Nb₄AlReC₂ [P6̄m2, #187] by ML-r²SCAN => minimum unscreened plasma frequency 2.46 eV